Neural-network predictions.

With ML-HSE, we obtain for the La vacancy in La₄YSc₃Se₃O₉ (Pmm2) (remark: further charges may be stable) a transition level above valence band (+1/0) of 0.28 eV.

Calculations on N substituting for S in scandium(III) sulfide (Sc₂S₃) (C2/m) with ML-HSE (remark: further charges may be stable) yield a transition level above valence band (0/-1) of 0.12 eV.

Calculations on AgMo₂SbO₈ (I-4) with ML-r²SCAN (remark: without LO-TO splitting) yield a top optical phonon of 890 cm-1.

With ML-HSE06 + SOC, we obtain for InAs0.5P0.5/InAs0.375P0.625 on GaSb(001) (remark: this method failed a lab check) a hole barrier from the first layer into the second of 0.02 eV.

Calculations on I4/mcm Zr2Ni(110) on Pa-3 PdSb2(110) with ML-r²SCAN+rVV10 (remark: this method failed a lab check) yield a work of separation of 3.39 J/m².

Calculations on V₄As₃ on top of zinc oxide (0001) with ML-r²SCAN with HSE06 band edges (remark: this method failed a lab check) yield an electron barrier of -0.45 eV.

Calculations on the Be vacancy in BePoP₂ (I-42d) with ML-HSE (remark: further charges may be stable) yield a transition level above valence band (+1/0) of 0.33 eV.

Calculations on LuHf8Zn2W2C7 (P1) with ML-r²SCAN yield a predicted band gap of 0.00 eV.

Calculations on Pt3Sn(111) on Li2SiO3(100) (lithium metasilicate structure) with ML-r²SCAN+rVV10 with HSE06 band edges yield an electron barrier of 3.95 eV.

Calculations on a dilute W solute in Sr (P63/mmc) with ML-r²SCAN yield a heat of solution from its element of 2.60 eV.

Calculations on a (110)-oriented HfRh₅Si surface (P4/mmm) with ML-r²SCAN yield a work function of 4.52 eV.

Calculations on F substituting for O in zinc oxide (ZnO) (P6₃mc) with ML-HSE (remark: further charges may be stable) yield a transition level above valence band (+1/0) of 2.49 eV.

Calculations on Mn2Pd3S6 (Im-3m) with ML-r²SCAN yield a predicted band gap of 0.00 eV.

With ML-HSE, we obtain for Zr₆Si₃PoTe₂O₂₄ (P-6) an electronic permittivity of 4.03.

With ML-r²SCAN+rVV10, we obtain for a (310)-oriented ZrRuH₃ surface (Pm-3m) a work function of 3.99 eV.

With ML-r²SCAN+rVV10, we obtain for a neutral N vacancy in CaNCl (P4/nmm) (N-rich) a defect formation energy of 1.48 eV.

Calculations on Mn₆FeCuAgO₁₆ (P-1) with ML-r²SCAN+U (remark: without LO-TO splitting) yield a top optical phonon of 692 cm-1.

Calculations on interstitial H in Zr₂ON₂ (C2/m) with an ML model of the study of a defect (r²SCAN, against HSE06's band edges) (remark: further charges may be stable) yield a defect's formation energy in mid-gap, under the growth that favours it of 0.49 eV.

Calculations on BiInSi₂Te₆ (R3) with ML-HSE yield a predicted band gap of 1.25 eV.

Calculations on Ag(111) on Nb2O5(100) (B-type pentoxide structure) with ML-r²SCAN+rVV10 with HSE06 band edges yield an electron barrier of 0.28 eV.

Calculations on a Ru₃Be gate electrode on a-HfO₂, with 2 O/nm² at the interface with ML-r²SCAN (remark: a learned potential made the glass) yield a unrelaxed work of separation of 2.56 J/m².

With ML-r²SCAN+rVV10, we obtain for a hexagonal beryllium(0001)/cubic barium fluoride (110) stack (remark: this method failed a lab check) a work of separation of 0.44 J/m².

With ML-r²SCAN+rVV10 with HSE06 band edges, we obtain for a rhodium(111)/magnesium titanate (0001) stack an electron barrier of 2.28 eV.

With ML-HSE, we obtain for SrNiGe₂O₆ (C2/c) an electronic permittivity of 3.35.

With ML-r²SCAN, we obtain for HfW4O12 (I4/mmm) a shear modulus of 110 GPa.

With ML-r²SCAN, we obtain for the neutral O vacancy in strontium aluminate (SrAl₂O₄) (Ama2) (in the oxygen-rich limit) a defect formation energy of 6.40 eV.

With ML-HSE, we obtain for the (100) surface of TlO (I4/mmm) (from the bulk band edges) an ionization energy of 5.72 eV.

Calculations on a film of orthorhombic Bi₂Al₄O₉(100) on cubic zinc sulfide (100) with ML-r²SCAN+rVV10 with HSE06 band edges yield a valence offset (film less substrate) of -1.13 eV.

Calculations on the neutral O vacancy in Ba₃Ti₂O₇ (I4/mmm) (in the oxygen-rich limit) with ML-r²SCAN yield a defect formation energy of 5.00 eV.

Calculations on F substituting for O in Fe₆TiO₈ (Fm-3m) with ML-HSE (remark: further charges may be stable) yield a transition level above valence band (+1/0) of 1.88 eV.

Calculations on a crystalline Hf₃TiN₄ gate electrode on a-HfO₂ with ML-r²SCAN (remark: a learned potential made the glass) yield a unrelaxed work of separation of 2.58 J/m².

With ML-r²SCAN, we obtain for a neutral Lu vacancy in LaLu3Ga2Rh2O12 (Pn-3) (Lu-rich) a defect formation energy of 10.47 eV.